Approximate values: calculated results with some random noise added.

Here the segregation energy E_seg from the bulk for carbon replacing silicon at site 4 (surrounded by 3 Ti and 3 Si) in atomic plane 1 of sample 13 of an amorphous Ti₀.₅₀Si₀.₅₀ contact on silicon is given by approximate HSE06 + spin-orbit coupling as about -0.72 eV.
If approximate HSE06 + spin-orbit coupling is used for substitutional P on Si site 9 (6 Ti and 3 Si neighbors) in the film of the amorphous Ti₀.₅₀Si₀.₅₀/Si contact (sample 1), the resulting segregation energy E_seg from the bulk is -1.42 eV.
With exchange and correlation described by approximate r²SCAN (Ansatz, unrelaxed), the segregation energy E_seg from the bulk for the P-on-Si defect in atomic layer 3 (site 1, next to 4 Si atoms) of the Si/amorphous Ti₀.₃₃Si₀.₆₇ junction, sample 4 is -0.6 eV.
At the approximate HSE06 + spin-orbit coupling level, the segregation energy E_seg from the bulk for interstitial As in the amorphous film of an a-Ti₀.₅₀Si₀.₅₀/Si contact (site 1, 4 Ti and 3 Si neighbors, sample 23) is -1.36 eV.
Going by approximate r²SCAN (Ansatz, on VASP's structure), the segregation energy E_seg from the bulk for Sb substituting for Si in the amorphous Ti₀.₅₀(Si,Ge)0.50 contact film on Si₀.₅Ge₀.₅ (site 22 with 7 Ti, 1 Ge and 1 Si neighbors, wide sample 4) should be -0.6 eV.
The segregation energy E_seg from the bulk that approximate r²SCAN (Ansatz, unrelaxed) assigns to sample 18 of the Si/amorphous Ti₀.₅₀Si₀.₅₀ junction with Se in place of Si at site 2 of the film (neighbour shell of 4 Si) is about -1.0 eV.
What does approximate HSE06 (VASP, unrelaxed, k points: 2, spin: True) give for the segregation energy E_seg from the bulk of sample 4 of the interface between amorphous Ti₀.₆₂(Si,Ge)0.38 and the underlying Si₀.₅Ge₀.₅ with S-for-Ge substitution in the film (site 6, adjacent to 7 Ti and 2 Si)? about -2.7 eV.
When the As-on-Si defect in atomic layer 2 (site 1, next to 4 Si atoms) of the Si/amorphous Ni₀.₅₀Si₀.₅₀ junction, sample 3 is treated with approximate HSE06 + spin-orbit coupling, the segregation energy E_seg from the bulk is about -0.92 eV.
